These calculated values have been blurred a little, so none is exact

approximate r2SCAN gives hafnium hopping between interstitial positions in rutile SnO2 in P42/mnm, no. 136 (+4 charge state) a migration barrier (along [0 0 1]) of 1.19 eV.
approximate r2SCAN predicts that ruthenium hopping between interstitial positions in tetragonal SrTiO3 in I4/mcm, no. 140 (+1 charge state, unpaired electrons: 1) (remark: The search reached its limit of time before it had tried every likely hop, so a lower path is likelier than usual; The lowest form's or the saddle's largest moves, in the smaller cell and then in HSE06, add up to over 0.8 Å, so HSE06's value is less sure) has a migration barrier (in all three dimensions) of 1.93 eV.
approximate HSE06 predicts that the hydrogen–vacancy complex (H_i–V_Al) in AlAs (aluminum arsenide) (remark: v_Al–H_i can rearrange into a lower defect; v_Al(+1) can rearrange into a lower defect; v_Al can rearrange into a lower defect) has a binding energy (positive if they attract) (Fermi level at the valence band's top) of 1.08 eV.
approximate HSE06 predicts that silicon-site vanadium complexed with carbon-site chlorine in 4H-SiC in P63mc, no. 186 has a transition level above valence band (+2/+1) of 2.11 eV.
approximate HSE06 predicts that the silicon–oxygen complex (SiN–ON) in beta-Si3N4 (remark: the host may rearrange around O_N(0)) has a binding energy (positive if they attract) (O_N(0) + Si_N(-1) → O_N–Si_N(-1)) of 0.81 eV.
approximate r2SCAN gives diffusion of titanium-site palladium via titanium vacancies in hcp Ti in P63/mmc, no. 194 a migration barrier (within the (0 0 1) plane) of 0.82 eV.
approximate HSE06 gives the hafnium–hafnium complex (HfAl–HfAl) in theta-Al2O3 a transition level above valence band (+2/+1) of 5.4 eV.
approximate HSE06 predicts that the vacancy–tungsten complex (VHf–WHf) in ordered Hf0.5Zr0.5O2 in Pc, no. 7 (an ordered alloy) (remark: W_Hf–v_Hf(-5) may not be converged; W_Hf–v_Hf can rearrange into a lower defect; v_Hf can rearrange into a lower defect; a level of W_Hf–v_Hf may be missing) has a binding energy (positive if they attract) (W_Hf(-1) + v_Hf(-4) → W_Hf–v_Hf(-5)) of -0.23 eV.
approximate HSE06 gives Mg on Al's site next to a vacancy of Al in wurtzite AlN in P63mc (remark: Mg_Al–v_Al can rearrange into a lower defect; v_Al can rearrange into a lower defect) a binding energy (positive if they attract) (between neutral defects) of 1.31 eV.
approximate HSE06 gives the vacancy–zinc complex (VGa–ZnGa) in monoclinic Ga2O3 (remark: Zn_Ga–v_Ga(-3) may not be converged; Zn_Ga–v_Ga(-4) may not be converged; Zn_Ga–v_Ga can rearrange into a lower defect) a transition level above valence band (-3/-4) of 3.71 eV.
approximate HSE06 gives the vacancy–nitrogen complex (VO–NO) in rhombohedral LaAlO3 in R-3c, no. 167 a transition level above valence band (+2/+1) of 1.64 eV.
approximate HSE06 predicts that Hf on Zr's site next to Sc on Zr's site in monoclinic ZrO2 in P21/c has a binding energy (positive if they attract) (Hf_Zr(0) + Sc_Zr(0) → Hf_Zr–Sc_Zr(0)) of 0.11 eV.